Machine-learning estimates, not calculations

strontium (111) bonded to lanthanum aluminate (10−14)
functional: ML-estimated r²SCAN+rVV10
remark: this method failed a lab check: a work of adhesion's change between two substrates
interface separation energy: 1 J/m^2

Pm-3m TbHg(100) on I4/mcm CuAl2(211)
functional: ML-estimated r²SCAN+rVV10
work of separation per unit area: 2.71 J/m^2

3C-Ag (111) on a rhombohedral nickel subsulfide (10-11) substrate
functional: ML-estimated r²SCAN+rVV10
work of separation per unit area: 1.4 J/m^2

Fe(110) on PdSi(011) (MnP structure)
functional: ML-estimated r²SCAN+rVV10
remark: this method has passed no lab check, and failed one on pairs that react
interface separation energy: 3.47 J/m^2

orthorhombic iridium monosilicide (010) on a rhombohedral arsenic (0001) substrate
functional: ML-estimated r²SCAN+rVV10
work of separation per unit area: 1.64 J/m^2

hexagonal niobium diboride (10-11) on an orthorhombic Pd3S (001) substrate
functional: ML-estimated r²SCAN+rVV10
work of separation per unit area: 2.99 J/m^2

cubic Sc3InN (110) on a rhombohedral boron subarsenide (10-11) substrate
functional: ML-estimated r²SCAN+rVV10
remark: this method failed a lab check: work of separation
work of separation per unit area: 3.14 J/m^2

R-3m PtCoO2(01-12) on P-4m2 InGaAs2(100) [zincblende (110)]
functional: ML-estimated r²SCAN+rVV10
remark: this method failed a lab check: work of separation
work of separation per unit area: 1.48 J/m^2

3C-Ag (111) on a tetragonal Cu2CdSiTe4 (110) substrate
functional: ML-estimated r²SCAN+rVV10
remark: this method failed a lab check: work of separation
work of separation per unit area: 0.84 J/m^2

tetragonal Hf3Te2 (001) on a cubic Nb3Al2C (100) substrate
functional: ML-estimated r²SCAN+rVV10
work of separation per unit area: 1.27 J/m^2

orthorhombic niobium monoboride (010) on a hafnium oxide (001) (Pbca) substrate
functional: ML-estimated r²SCAN+rVV10
remark: this method failed a lab check: work of separation
work of separation per unit area: 2.53 J/m^2

P63/mmc WSe2(0001) on I4mm Pb2ZrTiO6(100) [perovskite (110)]
functional: ML-estimated r²SCAN+rVV10
work of separation per unit area: 0.35 J/m^2

I4/mmm Ba2ZrO4(110) on R-3m CuInO2(01-12)
functional: ML-estimated r²SCAN+rVV10
work of separation per unit area: 0.97 J/m^2

cubic Co2MnSi (211) on a hexagonal zinc oxide (10-10) substrate
functional: ML-estimated r²SCAN+rVV10
remark: this method failed a lab check: work of separation
work of separation per unit area: 1.72 J/m^2

L12 PaIr3 (100) on a tetragonal strontium hydride bromide (001) substrate
functional: ML-estimated r²SCAN+rVV10
remark: this method failed a lab check: work of separation
work of separation per unit area: 0.9 J/m^2

tetragonal titanium aluminide (110) on a tetragonal tin (100) substrate
functional: ML-estimated r²SCAN+rVV10
work of separation per unit area: 2.16 J/m^2